compound  symmetry  case  method  remark  result
InAgS2  I-42d, #122  interstitial indium  ML-HSE06  further charges may be stable  charge-state transition level (+/0) referenced to the VBM 1.48 eV
AgAu2MnSe4  I-42m  -  ML-r2SCAN  without LO-TO splitting  highest Γ-point phonon frequency 237 cm-1
Sn3InCu4Sr2  P-4m2, #115  -  ML-r2SCAN  -  predicted electronic band gap 0.00 eV
Ba4SmSbO8  Cmmm, #65  -  ML-HSE06  4f levels left out  predicted electronic band gap 4.56 eV
MgAg3Zn8  P3m1  -  ML-r2SCAN  -  plasma frequency 5.23 eV
Rh2Ru7Fe14Ba(10-10) slab  P-31m, #162  -  ML-r2SCAN  -  workfunction 3.51 eV
glassy SiLaWON (24.5 at.% Si, 13 at.% La, 2 at.% W, 32.7 at.% O and 27.8 at.% N)  -  -  ML-r2SCAN+rVV10  a learned potential made the glass  Young's modulus E 108 GPa
Au2SrBaP2  P-3m1, #164  -  ML-r2SCAN  -  G-modulus 40.9 GPa
AgBe6Li3K2F18  P2_1, #4  -  ML-r2SCAN  -  effective mass (holes) 48 m_0
In2SrO4  Cmcm, #63  -  ML-r2SCAN  without LO-TO splitting  highest Γ-point phonon frequency 612 cm-1
4H-SiC/a-Tm0.6Zn0.4O1.3 interface  -  -  ML-r2SCAN with hybrid band edges  a learned potential made the glass; this method failed a lab check; 4f levels left out  conduction-edge offset (insulator minus the semiconductor) -0.65 eV
Ni3Eu2P4  P-4m2, #115  -  ML-r2SCAN  -  plasma frequency 2.74 eV
ReLi5O6  C2/m, #12  cerium atom occupying a lithium lattice site, in the growth that favours it most  ML-r2SCAN with HSE06 band edges  further charges may be stable  formation energy for EF in the middle of the band gap -1.09 eV
AlP(001) with a TiSb overlayer  -  -  ML-r2SCAN  -  interface energy per unit area 0.79 J m-2
Y9Ga5S21  R3  -  ML-r2SCAN  -  ion-clamped dielectric constant (r²SCAN) 6.38
BaS3  P-42_1m, #113  nitrogen atom occupying a sulfur lattice site  ML-r2SCAN+rVV10 with HSE06 band edges  further charges may be stable  charge-state transition level (0/-) referenced to the VBM 1.75 eV
SrZr0.25Ge0.75O3/KTa0.75Nb0.25O3 interface, coherently strained to (001)-oriented CaTiO3  -  -  an ML model of a dielectric-dependent hybrid + spin-orbit coupling  this method failed a lab check  Ev(first layer) - Ev(second layer) 0.12 eV
Sr2GaTaO6  I4/m  F on O's site  ML-r2SCAN with HSE06 band edges  further charges may be stable  charge-state transition level (+/0) referenced to the VBM 4.77 eV
KTaW6S14  P-6  K migration by the interstitial mechanism, charge: 1, path: the easiest  ML-r2SCAN on a learned potential's paths  -  Em 0.63 eV
Sm(SeO3)Cl  Pnma  (100) surface, from the bulk band edges  ML-r2SCAN  4f levels left out  ionization energy 8.14 eV
Ca(111)/SrF2(110) interface  -  -  ML-r2SCAN+rVV10  this method failed a lab check  W_sep 0.65 J m-2
monoclinic La2Si2O7(001)/TiO2(110) (P4_2/mnm) heterojunction  -  -  ML-r2SCAN+rVV10 with HSE06 band edges  -  Ev(film) - Ev(substrate) -0.53 eV
glassy As–Sb–P–Te (8 at.% As, 39 at.% Sb, 21 at.% P and 32 at.% Te)  -  -  ML-r2SCAN with HSE06's shift  a learned potential made the glass; this method failed a lab check  predicted Tauc optical gap 0.43 eV
Au2Pt7Mg16Ca8  P-3m1, #164  -  ML-r2SCAN  without LO-TO splitting  highest Γ-point phonon frequency 287 cm-1
Mg24Er5(100) slab  I-43m, #217  -  ML-r2SCAN  -  specific surface energy 0.91 J m-2
glassy hafnium phosphorus titanium oxide (P/(Hf+P+Ti) = 0.29, Ti/(Hf+P+Ti) = 0.09)  -  -  ML-r2SCAN with HSE06's shift  a learned potential made the glass; this method failed a lab check  predicted Tauc optical gap 4.46 eV
In0.875Ga0.125As/In0.1875Al0.3125Ga0.5P interface, coherently strained to (001)-oriented AlAs0.375Sb0.625  -  -  ML-HSE06 + spin-orbit coupling  this method failed a lab check  Ec(second layer) - Ec(first layer) 0.65 eV
Mo(110)/CoSi(001) interface  -  -  ML-r2SCAN+rVV10  this method failed a lab check  W_sep 4.52 J m-2
orthorhombic Cr3C(001) covered by orthorhombic MoO3(100)  -  -  ML-r2SCAN+rVV10  this method failed a lab check  W_sep 3.47 J m-2
Zn(0001)/baddeleyite-structured HfO2(111) interface  -  -  ML-r2SCAN+rVV10 with HSE06 band edges  -  n-type Schottky barrier 1.50 eV
glassy silicon aluminum magnesium oxide (Al/(Si+Al+Mg) = 0.37, Mg/(Si+Al+Mg) = 0.13)  -  -  an ML model of a learned potential  -  ρ 2.49 g cm⁻³
single-layer TiS3 supported on Ru(11-20)  -  -  ML-r2SCAN+rVV10  -  work of separation without relaxation 5.06 J m-2